Task: estimate the ML-DFT (r2SCAN) result for the interchange of one Si atom and one Ti atom in BaTiSi2O7 (space group Cmcm) (charge: 0).
Answer: site-exchange energy for two neighboring atoms 2.5 eV

Task: estimate the ML-DFT (r2SCAN) result for Sr and Hf on each other's sites in Sr6HfO8 (space group Fm-3m) (charge: 0).
Answer: site-exchange energy for two neighboring atoms 2.6 eV

Task: estimate the ML-r²SCAN+rVV10 result for the interchange of one P atom and one Na atom in NaZn4AsP2 (space group R-3m) (charge: 0).
Answer: site-exchange energy for two neighboring atoms 3.3 eV

Q: What does ML-DFT (r2SCAN) give for Hf and Ti on each other's sites in HfTiO4 (space group P-1) (charge: 0)?
A: The site-exchange energy for two neighboring atoms is 0.2 eV.